None of the values below was calculated or measured; each is a machine-learned estimate of what the named method would yield. Some random noise has been added.

Evaluating the segregation energy for an interstitial C atom at the interface of Si(001) with an overlayer of Nb3Ge (remark: an idealized interface) with ML-r2SCAN gives about -2.20 eV.
For the interface segregation energy (referenced to the dopant inside the semiconductor, negative if the best interface site attracts it) of the Ta interstitial at the buried interface of HfGe (FeB type)-covered Si(001) (remark: an idealized interface), ML-r2SCAN yields -3.4 eV.
Result for one B atom in place of a host Si atom in the interfacial region of Lu (hcp)/Si(001) (remark: an idealized interface), ML-r2SCAN level, segregation energy per dopant atom: -1.33 eV.
We report the ML-r2SCAN segregation energy for Pt at an interstitial site at the interface that Ge(110) forms with Pt3Sn (remark: an idealized interface) as -2.94 eV.
Applied to the Yb/Ge(111) heterointerface hosting Al on a host lattice site (remark: an idealized interface), ML-r2SCAN gives the segregation energy (negative when the best interface site is more stable than a site inside the semiconductor) as -0.7 eV.
In the case of a single Li interstitial at the Si(001) face beneath a layer of La3In (remark: an idealized interface), the dopant segregation energy (positive if the dopant prefers the semiconductor interior to every interface site) from ML-r2SCAN is about 0.2 eV.
Question: For an extra Zn atom between lattice sites at the buried interface of amorphous SiO2-covered Si(001) (remark: an idealized interface; a learned potential made the glass), what is the interfacial dopant segregation energy in ML-r2SCAN? Answer: -0.6 eV.
For the dopant segregation energy for Sc on Ge(001) with interstitial W at the interface (remark: an idealized interface), the ML-r2SCAN value is about -2.2 eV.
Within ML-r2SCAN, the interface segregation energy (lowest-energy interface site minus semiconductor bulk site) for one As atom in place of a host Si atom placed at the Ti (hcp)-on-Si(001) interface (remark: an idealized interface) comes to -1.04 eV.
The short answer is that the ML-r2SCAN energy of segregation (dopant at the optimal interface site minus dopant in the semiconductor) for interstitial Hf at the VIr/SiGe(001) interface (remark: an idealized interface) is -3.43 eV.
For a single O interstitial in the interfacial region of V3Sn/Si(111) (remark: an idealized interface), we find the ML-r2SCAN interfacial segregation energy to be -0.3 eV.
For an interstitial Hf atom located at the Si(001)/amorphous HfO2 boundary (remark: an idealized interface; a learned potential made the glass), ML-r2SCAN gives the interface segregation energy (referenced to the dopant inside the semiconductor, negative if the best interface site attracts it) as -2.27 eV.
If ML-r2SCAN is used for a substitutional P atom at the interface that Si(111) forms with Yb3Ge5 (remark: an idealized interface), the resulting interface segregation energy is about -1.0 eV.
In this work, the segregation energy (energy change on moving the dopant from inside the semiconductor to its most stable interface site) for one Te atom in place of a host Ge atom sitting between the PdCu film and the Ge(001) surface (remark: an idealized interface) at the ML-r2SCAN level is about -2.11 eV.
Applied to B substituting for Si at the interface of NbPt2 on SiGe(110) (remark: an idealized interface), ML-r2SCAN gives the best-site segregation energy as -0.68 eV.
Our ML-r2SCAN estimate of the segregation energy (minimum dopant energy over interface sites minus its energy within the semiconductor) for Zn at a site normally held by Si at the junction of WSi2 and Si(001) (remark: an idealized interface) is -1.6 eV.
